# Values estimated by a neural network for materials that may not exist (not first-principles results)

With ML-r2SCAN+rVV10, we obtain for C$_{16}$H$_{16}$N$_2$O$_3$S (P$\bar{1}$) a hole mass of 10.3 m_e.
With an ML model of a dielectric-dependent hybrid with spin–orbit coupling, we obtain for SrTi$_{0.5}$Hf$_{0.5}$O$_3$/K$_{0.5}$Na$_{0.5}$Ta$_{0.25}$Nb$_{0.75}$O$_3$, (001) orientation, at the in-plane lattice constant of PbSn$_{0.5}$Ti$_{0.5}$O$_3$ (remark: this method failed a lab check) an electron barrier from the first layer into the second of -1.37 eV.
Calculations on the (02$\bar{2}$1) face of HfSc$_2$Tc$_3$ (P$\bar{3}$m1) with ML-r2SCAN+rVV10 yield a surface energy of 2.40 J/m².
Calculations on W$_5$Mo$_4$ (I4/mmm) with ML-r²SCAN yield a shear modulus of 146 GPa.
Calculations on the $\mathrm{F_{S}}$ defect in CaInCrS$_4$ (Imma) (in the growth limit that most favours this defect) with ML-r2SCAN+rVV10 with HSE06 band edges (remark: further charges may be stable) yield a formation energy with Fermi level in mid gap of 0.63 eV.
With ML-r2SCAN+rVV10, we obtain for Cu$_3$Al (100) deposited on Cu$_3$Sn (100) (remark: this method failed a lab check) a work of separation of 2.80 J/m².
Calculations on a Pb (111)/Ta$_2$O$_5$ (100) stack with ML-r2SCAN+rVV10 with HSE06 band edges yield an electron barrier of 0.40 eV.
Calculations on C12H9ClN2O (P-1) with ML-r²SCAN yield a mean electron mass of 6.4 electron masses.
With ML-r²SCAN, we obtain for SrMg$_{21}$Sc$_3$Au$_4$ (C2/m) a predicted band gap of 0.00 eV.
Calculations on the $\mathrm{Y_{Mg}}$ defect in MgCd$_3$O$_4$ (Pmn2$_1$) with ML-DD-RSH-CAM (remark: further charges may be stable) yield a transition level above valence band (+1/0) of 2.80 eV.
With ML-r²SCAN, we obtain for the (10$\bar{1}$0) face of CaYPd$_2$Al$_2$ (P$\bar{3}$m1) a work function of 3.39 eV.
Calculations on FrKAg$_2$Po$_2$ (P$\bar{3}$m1) with ML-r2SCAN+rVV10 yield a mean electron mass of 0.069 electron masses.
With ML-r2SCAN+U and HSE06, we obtain for CaMnV2Cl4F4 (P-1) an electronic permittivity of 2.77.
Calculations on a Ni (001)/Bi$_2$O$_3$ (010) stack with ML-r2SCAN+rVV10 with HSE06 band edges yield an electron barrier of 1.26 eV.
Calculations on VMo3O11F (Pc) with ML-r²SCAN (remark: without LO-TO splitting) yield a top optical phonon of 1073 cm⁻¹.
Calculations on CuPSe$_2$ (Pnma) with ML-r²SCAN yield a shear modulus of 19.1 GPa.
With ML-r2SCAN+rVV10, we obtain for amorphous Si-Al-O-N (cation ratio Si:Al = 60:40, N/(N+O) = 0.72) (remark: a learned potential made the glass) a density of 3.02 g/cm³.
With ML-r2SCAN, quasi-harmonic to first order, we obtain for Rb$_3$KAg$_2$Fe$_2$F$_{12}$ (Imm2) a mean linear thermal expansion at 300 K by r2SCAN of 25.6 10⁻⁶/K.
With ML-r2SCAN+rVV10, we obtain for MgZn$_2$S$_3$ (Imm2) a mean electron mass of 0.234 electron masses.
Calculations on Cd (10$\bar{1}$0)/single-layer PtSe$_2$ with ML-r2SCAN+rVV10 yield a unrelaxed work of separation of 0.50 J/m².
Calculations on diffusion of interstitial barium in BaLa$_2$O$_4$ (Pnma) (ion charge: 2, path: the easiest) with ML-HSE06 on a learned potential's paths yield a migration barrier of 0.69 eV.
Calculations on amorphous Si-Sr-Y-O-N (cation ratio Si:Sr:Y = 71:15:14, N/(N+O) = 0.33) with ML-r²SCAN (remark: a learned potential made the glass) yield a formation energy of -2.44 eV/atom.
Calculations on amorphous SiO$_2$/HfO$_2$ with a mixed-oxide dipole layer (75% W, 25% Ca) with ML-r²SCAN (remark: a learned potential made the glass; this method failed a lab check; the HfO2 is largely crystalline) yield a threshold shift of -0.373 V.
With ML-r²SCAN, we obtain for RhPd$_2$Zn$_5$ (I4/mmm) a plasma frequency of 5.63 eV.
With ML-r²SCAN, we obtain for Nb$_7$Sb (F4$_1$32) a bulk modulus of 177 GPa.
Calculations on Pt3Pb on amorphous SiO2 with ML-r²SCAN (remark: a learned potential made the glass) yield a unrelaxed work of separation of 0.15 J/m².
Calculations on TmVTeO$_6$ (P$\bar{3}$1c) (300 K) with ML-r2SCAN+U yield an isotopically pure lattice thermal conductivity of 5.7 W/(m K).
Calculations on amorphous W62Al30La8 oxide with ML-r2SCAN+rVV10 (remark: a learned potential made the glass) yield a Young's modulus of 45.2 GPa.
Calculations on the $\mathrm{Y_{Mg}}$ defect in MgSiO$_3$ (magnesium metasilicate) (P2$_1$/c) with ML-r2SCAN with HSE06 band edges (remark: further charges may be stable) yield a transition level above valence band (+1/0) of 6.23 eV.
Calculations on amorphous Ge–Si–As–Sb–S (13 at.% Ge, 26 at.% Si, 20 at.% As, 35 at.% Sb and 6 at.% S) with an ML model of a learned potential yield a density of 4.81 g/cm³.
Calculations on a Rh (111)/diamond-type C (001) stack with ML-r2SCAN+rVV10 with HSE06 band edges yield an electron barrier of 4.51 eV.
With ML-r²SCAN, we obtain for amorphous SiTiTaZrO$_x$ (Si:Ti:Ta:Zr = 35:34:17:14) (remark: a learned potential made the glass) a static dielectric constant of 12.9.